Estimates from a network trained on simulations for known or invented materials

Calculations on AsHfLaO₆ (P312) with ML-r2SCAN yield an effective mass of a hole (m*_h) of 3.6 m_e.
Calculations on CsGaS₇Zn₅ (Pmn2₁) with ML-r²SCAN+rVV10 yield an effective mass of a hole (m*_h) of 1.35 m_e.
With ML-r²SCAN+rVV10, we obtain for Cd₉Se₂SrTe₈ (P4̄m2) an effective mass of a hole (m*_h) of 0.73 m_e.
Calculations on Cl₆K₃Lu (P2₁/c) with ML-r²SCAN+rVV10 yield an effective mass of a hole (m*_h) of 11.1 m_e.
Calculations on NF₃·HF (P1̄) with ML-r²SCAN+rVV10 yield an effective mass of a hole (m*_h) of 16.2 m_e.
Calculations on Bi₂ORa₄ (I4mm) with ML-r²SCAN+rVV10 yield an effective mass of a hole (m*_h) of 0.37 m_e.
With ML-r²SCAN+U, we obtain for Mg₂O₈SrV₂ (R3̄) an effective mass of a hole (m*_h) of 3.8 m_e.
With ML-r²SCAN+rVV10, without spin-orbit coupling, averaged at 300 K, we obtain for Br₂ClHg₃Sb (Pm) an average hole effective mass of 0.238 m_e.
Calculations on metavariscite AlPO₄·2H₂O with ML-r2SCAN yield an effective mass of a hole (m*_h) of 7.3 m_e.
With ML-r²SCAN+U, we obtain for Ac₃F₅O (Cm) an effective mass of a hole (m*_h) of 2.25 m_e.
With ML-r²SCAN+rVV10, we obtain for Li13H19ClO4 (P21) an effective mass of a hole (m*_h) of 9.5 m_e.
Calculations on BeCsHoTe₃ (C2) with ML-r²SCAN+rVV10 yield an effective mass of a hole (m*_h) of 0.50 m_e.
With ML-r²SCAN+rVV10, we obtain for KMg₂NbTe₄ (Pna2₁) an effective mass of a hole (m*_h) of 1.82 m_e.
Calculations on HfNb₄O₈ (Cmce) with ML-r2SCAN yield an effective mass of a hole (m*_h) of 1.30 m_e.
With ML-r²SCAN+rVV10, we obtain for C₁₈H₁₂CoTi₂Ni₂ (P2₁/c) an effective mass of a hole (m*_h) of 4.5 m_e.
Calculations on I₆SnV₂ (P1̄) with ML-r²SCAN+rVV10 yield an effective mass of a hole (m*_h) of 4.1 m_e.
Calculations on F₅MgSb (C222) with ML-r²SCAN+rVV10 yield an effective mass of a hole (m*_h) of 3.7 m_e.
With ML-r2SCAN, we obtain for CoHf₂IrTe₂ (Pm) an effective mass of a hole (m*_h) of 0.61 m_e.
With ML-r²SCAN+U, we obtain for AuCaF₆ (Fm3̄m) an effective mass of a hole (m*_h) of 6.7 m_e.
Calculations on LaNaTe₂ (R3̄m) with ML-r²SCAN+rVV10 yield an effective mass of a hole (m*_h) of 0.91 m_e.
With ML-r2SCAN, we obtain for Cr₂CuNa₂O₈ (P1̄) an effective mass of a hole (m*_h) of 10.2 m_e.
With ML-r2SCAN, we obtain for ordered Rb₂HgB₉Te₄.₅Se₄.₅ (P4̄n2) an effective mass of a hole (m*_h) of 1.13 m_e.
Calculations on SbOF3 (P-1) with ML-r²SCAN+rVV10 yield an effective mass of a hole (m*_h) of 13.4 m_e.
Calculations on Cs₂S₆Sb₂Sn (P3̄) with ML-r²SCAN+rVV10 yield an effective mass of a hole (m*_h) of 2.10 m_e.